# Properties predicted by machine learning for known or invented materials

ML-r2SCAN+U gives monoclinic Ra<sub>2</sub>CaPuO<sub>6</sub> (C2/m) (remark: without LO-TO splitting) a highest-frequency Γ mode without LO–TO splitting of 711 cm-1.
ML-DFT-r2SCAN gives IrBi2 (Fm-3m) a predicted E<sub>g</sub> of 0.00 eV.
ML-DFT-r2SCAN predicts that monoclinic K<sub>2</sub>B<sub>2</sub>S<sub>7</sub> (C2/c) has a conduction-band effective mass of 1.45 m_e.
ML-DFT-r2SCAN predicts that Ni<sub>0.6</sub>Ta<sub>0.38</sub>Si<sub>0.02</sub> amorphous alloy (remark: a learned potential made the glass; the modulus is about 15% above a fully relaxed glass's) has a Young's modulus of 150 GPa.